- Zn(ClO3)2 (P21): ML-DFT-r2SCAN highest piezoelectric harvester figure of merit 0.56 GPa
- monoclinic Hf13Te27 (No. 4): ML-r²SCAN+rVV10 net magnetization 0.000 μ_B/atom
- La3In2Ga4Rh6 (P4/nmm): ML-DFT-r2SCAN average volume per atom 19.6 Å³ per atom
- orthorhombic Si6Tc13Ru13 (No. 64): ML-DFT-r2SCAN solar-weighted absorptance of an optically thick sample 35.6 %
- tetragonal Y2IrNi4Ga3 (No. 115): ML-DFT-r2SCAN net magnetization 0.001 μ_B/atom
- rhombohedral Ti4Au2Zn5 (No. 148): ML-DFT-r2SCAN ε_2^inter(1.5 eV) 27.6
- MoSi2 contact to N-terminated diamond(110): ML-r²SCAN with HSE06 band edges (remark: this method failed a lab check) hole barrier height 2.65 eV
- Mg3ZrGa3Ni24Mo (I-4m2): ML-DFT-r2SCAN min(E_non-FM) − E_FM 5 meV per magnetic atom
- Cr4Ga2F15 (Cmc21): ML-DFT-HSE06 electronic polarisability 21.2 Å³ per formula unit
- trigonal MgV4ZnF24 (No. 164): ML-r²SCAN+U+rVV10 CB1–CB2 separation within the CBM spin channel 0.01 eV
- tetragonal Ca7MgNi3Pd4 (No. 139): ML-DFT-r2SCAN Im(ε) at 633 nm 11.8
- Al(100) [Fm-3m] with a ThGe(100) [Fm-3m] overlayer: ML-r²SCAN+rVV10 work function of ThGe minus that of Al -0.50 eV
- tetragonal Ga4Fe3Cu (No. 87): ML-DFT-r2SCAN Young's modulus E 140 GPa
- orthorhombic TiCoZn (No. 63): ML-DFT-r2SCAN v_F,rms 3.98 ×10⁵ m/s
- monoclinic C14H16CdCu2O6S (No. 15): ML-DFT-r2SCAN r2SCAN band gap without spin-orbit coupling 1.97 eV
- monoclinic SnH2I2 (No. 12): ML-r²SCAN+U+rVV10 shifted to the HSE06 gap RI at 589 nm 2.61